GeC (space group Fd-3m, No. 227)
functional: ML-DFT-r2SCAN
orientation-averaged linear expansion coefficient α(300 K): 3.7 ×10⁻⁶ K⁻¹

LaSc$_{2}$MoO$_{8}$ (space group Cmmm, No. 65)
functional: ML-DFT-r2SCAN
bulk modulus: 159 GPa

Cu$_{2}$GeSe$_{3}$(130) slab (space group Cmc2$_{1}$, No. 36), from the bulk band edges
functional: ML-DFT-HSE06
valence band maximum below the vacuum level: 5.43 eV

YZn$_{12}$/Si(110) Schottky junction, with interfacial Sn
functional: ML-r2SCAN with HSE06 band edges
remark: this method failed a lab check
electron barrier height: 0.49 eV

Ba$_{2}$CaAl$_{2}$P$_{4}$ (space group C2/m, No. 12), K$_{Ba}$ center
functional: ML-DFT-HSE06
remark: further charges may be stable
transition level ε(-/0) measured from the VBM: 0.04 eV

ordered ZnSe$_{0.5}$S$_{0.5}$ (space group P3m1, No. 156), Nd$_{Zn}$ center
functional: ML-DFT-HSE06
remark: further charges may be stable; 4f levels left out
transition level ε(0/+) measured from the VBM: 2.65 eV

Er$_{3}$Si$_{5}$/BAs(110) Schottky junction
functional: ML-r2SCAN with HSE06 band edges
remark: this method failed a lab check; 4f levels left out
electron barrier height: 1.57 eV

β-Al$_{0.5}$In$_{0.25}$Ga$_{1.25}$O$_{3}$/β-AlIn$_{x}$Ga$_{1-x}$O$_{3}$ (x = 0.25) heterojunction on β-Al$_{0.25}$Ga$_{1.75}$O$_{3}$(001)
functional: an ML model of a dielectric-dependent hybrid with spin–orbit coupling
remark: this method failed a lab check
valence band offset of β-Al$_{0.5}$In$_{0.25}$Ga$_{1.25}$O$_{3}$ with respect to β-AlIn$_{0.25}$Ga$_{0.75}$O$_{3}$: 0.20 eV

a-Se-Ge-Te (29 at.% Ge and 5 at.% Te, balance Se)
functional: ML-DFT-HSE06
remark: a learned potential made the glass
estimated E$_{g}$ excluding tail states: 2.22 eV

Al$_{0.375}$Ga$_{0.625}$As$_{0.875}$P$_{0.125}$/GaAs heterojunction on In$_{0.3125}$Al$_{0.6875}$As(110)
functional: ML-HSE06 with spin–orbit coupling
remark: this method failed a lab check
valence band offset of Al$_{0.375}$Ga$_{0.625}$As$_{0.875}$P$_{0.125}$ with respect to GaAs: -0.24 eV

Ni$_{2}$PdGe$_{3}$ (space group Pn-3m, No. 224)
functional: ML-DFT-r2SCAN
bulk modulus: 145 GPa

NiH$_{2}$(100) slab (space group P4$_{2}$/mnm, No. 136)
functional: ML-DFT-r2SCAN
surface energy per unit area: 0.85 J/m2